Estimated by a model fitted to DFT

Formula	Symmetry	System	Theory	Remark	Transition level ε(+8/+6) measured from the VBM [eV]
monoclinic HfO2	P21/c	interstitial lithium adjacent to arsenic at the oxygen position (Li_i–As_O)	surrogate HSE06 hybrid DFT	shallow levels aren't counted	0.77